ML-r2SCAN with HSE06 band edges gives Ca on Y's site in Y2OS2 in P21/c (remark: further charges may be stable) a (1−/0) CTL above the VBM of 0.32 eV.